Surrogate-model predictions

compound & functional & remark & result \\
\hline
RuAl(110) on MoSi2(110) (molybdenum disilicide structure) & ML-predicted r2SCAN+rVV10 & this method has passed no lab check, and failed one on pairs that react & work of separation (WoS) 4.51 J/m² \\
HoRh(110)/Bi$_{2}$O$_{2}$Se(103) & ML-predicted r2SCAN+rVV10 & this method failed a lab check: work of separation & work of interfacial separation 2.36 J/m² \\
NiAl(110) on NaTaO3(120) (orthorhombic perovskite structure) & ML-predicted r2SCAN+rVV10 & this method failed a lab check: a work of adhesion's change between two substrates & work of separation (WoS) 0.76 J/m² \\
NiSi$_{2}$(110)/Sb(0001) & ML-predicted r2SCAN+rVV10 & - & work of interfacial separation 0.68 J/m² \\
Sn(101)/ZrS$_{2}$(0001) & ML-predicted r2SCAN+rVV10 & this method failed a lab check: work of separation & work of interfacial separation 0.48 J/m² \\
CoAl(111)/Cr$_{3}$C(001) & ML-predicted r2SCAN+rVV10 & - & work of interfacial separation 5.37 J/m² \\
Sb(0001) coating on Mo-ended A15-structured Mo$_{3}$Si(110) & ML-predicted r2SCAN+rVV10 & this method has passed no lab check, and failed one on pairs that react & work of separation (WoS) 3.15 J/m² \\
AgMg(110) coating on SiC(110) (zinc blende type) & ML-predicted r2SCAN+rVV10 & this method failed its lab check & work of separation (WoS) 2.02 J/m² \\
YOF(0001)/CaCd$_{2}$P$_{2}$(10$\bar{1}$1) & ML-predicted r2SCAN+rVV10 & - & work of interfacial separation 0.42 J/m² \\
MoP(0001)/TlInS$_{2}$(0001) & ML-predicted r2SCAN+rVV10 & this method failed a lab check: work of separation & work of interfacial separation 1.06 J/m² \\
PtGe(101)/RbLuSe$_{2}$(10$\bar{1}$4) & ML-predicted r2SCAN+rVV10 & this method failed a lab check: work of separation & work of interfacial separation 0.75 J/m² \\
Nb(110)/LaMg(110) & ML-predicted r2SCAN+rVV10 & - & work of interfacial separation 2.48 J/m² \\
Ga(100)/TaC(100) & ML-predicted r2SCAN+rVV10 & - & work of interfacial separation 1.32 J/m² \\
P-3m1 ThCu2P2(0001) on I4/mcm TlInSe2(100) & ML-predicted r2SCAN+rVV10 & - & work of interfacial separation 0.58 J/m² \\
P63/m Nb3Te4(10-10) on Imma SiB3(010) & ML-predicted r2SCAN+rVV10 & this method failed a lab check: work of separation & work of interfacial separation 1.6 J/m² \\
Pt(111)/PbF$_{2}$(111) & ML-predicted r2SCAN+rVV10 & this method failed a lab check: work of separation & work of interfacial separation 0.78 J/m² \\
Hf$_{2}$Te(100)/FeAl$_{6}$(111) & ML-predicted r2SCAN+rVV10 & - & work of interfacial separation 1.92 J/m² \\
Na(110) coating on scheelite-structured CaWO$_{4}$(112) & ML-predicted r2SCAN+rVV10 & this method failed a lab check: a work of adhesion's change between two substrates & work of separation (WoS) 0.65 J/m² \\
P63/mmc La(0001) on Pbcn CaB2O4(001) & ML-predicted r2SCAN+rVV10 & this method failed a lab check: work of separation & work of interfacial separation 0.71 J/m² \\
ScRh$_{3}$(100)/LaCuO$_{3}$(01$\bar{1}$2) & ML-predicted r2SCAN+rVV10 & - & work of interfacial separation 6.02 J/m² \\
YOF(0001)/hexagonal MoS$_{2}$(0001) & ML-predicted r2SCAN+rVV10 & - & work of interfacial separation 0.25 J/m² \\
SrZrN$_{2}$(10$\bar{1}$4)/BaSiF$_{6}$(11$\bar{2}$0) & ML-predicted r2SCAN+rVV10 & - & work of interfacial separation 0.58 J/m² \\
TaN(11$\bar{2}$0) [P$\bar{6}$2m]/fcc Co(111) & ML-predicted r2SCAN+rVV10 & - & work of interfacial separation 2.97 J/m² \\
Pm-3m Ni3Si(111) on Cmcm NbB(001) & ML-predicted r2SCAN+rVV10 & - & work of interfacial separation 4.4 J/m² \\
P21/m TaSe3(001) on Cmc21 BaZnF4(010) & ML-predicted r2SCAN+rVV10 & this method failed a lab check: work of separation & work of interfacial separation 0.24 J/m² \\
CoPt(101)/Zr$_{5}$Te$_{6}$(10$\bar{1}$1) & ML-predicted r2SCAN+rVV10 & - & work of interfacial separation 1.63 J/m² \\
F-43m BeTe(110) on R-3m CdCl2(0001) & ML-predicted r2SCAN+rVV10 & - & work of interfacial separation 0.17 J/m² \\
Ho(10$\bar{1}$0)/Ti$_{2}$AlN(0001) & ML-predicted r2SCAN+rVV10 & - & work of interfacial separation 3.26 J/m² \\
RuP$_{2}$(010)/BaSnO$_{3}$(100) & ML-predicted r2SCAN+rVV10 & - & work of interfacial separation 1.44 J/m² \\
F-43m CdS(100) on Ibam Na3AgO2(110) & ML-predicted r2SCAN+rVV10 & - & work of interfacial separation 1.12 J/m² \\
P-6m2 LiPd(10-10) on C2/c LuNbO4(110) & ML-predicted r2SCAN+rVV10 & this method failed a lab check: work of separation & work of interfacial separation 1.42 J/m² \\
Fe(110) on CoSi2(110) (fluorite structure) & ML-predicted r2SCAN+rVV10 & this method has passed no lab check, and failed one on pairs that react & work of separation (WoS) 4.02 J/m² \\